Surrogate-model predictions

Q: What does ML-predicted r2SCAN give for interstitial Y in the +1 charge state in GaAs (F-43m) (zinc-blende)?
A: The kinetic barrier to long-range diffusion is 1.54 eV.

Task: estimate the estimated r2SCAN result for the interstitial He atom, q = +2 in In2O3 (Ia-3) (bixbyite).
Answer: kinetic barrier to long-range diffusion 1.1 eV

Q: What does ML-estimated r2SCAN give for Ar migration by the interstitial mechanism in LiTaO3 (R3c) (rhombohedral, charge 0)?
A: The long-range migration barrier is 0.87 eV.

Q: What does ML-r2SCAN give for the +3 state of vacancy-assisted P on N sites (with V_N) in GaN (P63mc) (wurtzite)?
A: The long-range migration barrier is 3.13 eV.

Task: estimate the ML-estimated HSE06 result for Te migration by the vacancy mechanism in Y2O3 (Ia-3) (bixbyite, on O's site, paired with a vacancy of O, charge 0).
Answer: activation energy for migration 3.17 eV

Q: What does ML-predicted r2SCAN give for the +1 state of Co interstitial in ZrO2 (P42/nmc) (tetragonal)?
A: The migration enthalpy is 2 eV.

Q: What does ML-estimated HSE06 give for Pt migration by the interstitial mechanism in C (Fd-3m) (diamond-cubic, charge +2)?
A: The hopping barrier for long-range diffusion is 4.51 eV.

Task: estimate the ML-r2SCAN result for interstitial S atoms in charge state 0 in HfO2 (monoclinic).
Answer: rate-limiting migration barrier 1.7 eV

Task: estimate the ML-predicted r2SCAN result for Pt_Ti–V_Ti pair in TiC (Fm-3m) (rock-salt).
Answer: migration barrier 5.08 eV

Task: estimate the ML-r2SCAN result for mobile interstitial Sc in charge state +3 in anatase TiO2.
Answer: activation energy for migration 1.16 eV

Q: What does estimated r2SCAN give for the -1 state of Cl substituting F and migrating via a F vacancy in fluorite CaF2?
A: The long-range migration barrier is 2.97 eV.

Q: What does ML-r2SCAN give for mobile interstitial Se carrying total charge 0 in Si2N2O (orthorhombic)?
A: The kinetic barrier to long-range diffusion is 0.64 eV.

Task: estimate the surrogate HSE06 result for the -2 state of F-site Te with an adjacent F vacancy in YF3 (Pnma) (orthorhombic).
Answer: migration enthalpy 2.7 eV

Q: What does estimated HSE06 give for the interstitial Cr atom in charge state +1 in Al2O3 (corundum)?
A: The rate-limiting migration barrier is 3.2 eV.

Q: What does ML-predicted r2SCAN give for the 0 state of interstitially diffusing Cu in MgO (Fm-3m) (rock-salt)?
A: The long-range migration barrier is 0.25 eV.

Q: What does ML-r2SCAN give for mobile interstitial Al with charge +3 in SiGe (ordered zinc-blende)?
A: The migration barrier is 0.92 eV.

Q: What does estimated r2SCAN give for migration of interstitial Y in HfSiO4 (I41/amd) (zircon-type, charge +1)?
A: The migration barrier is 0.32 eV.

Task: estimate the ML-predicted r2SCAN result for Co on interstitial sites, q = 0 in ZnS (F-43m) (zinc-blende).
Answer: migration energy 0.4 eV

Q: What does ML-predicted HSE06 give for interstitial antimony diffusion in GaP (F-43m) (zinc-blende, charge 0)?
A: The diffusion barrier is 0.78 eV.

Task: estimate the ML-predicted r2SCAN result for the O_C–V_C complex carrying total charge +1 in 4H-SiC.
Answer: hopping barrier for long-range diffusion 4.11 eV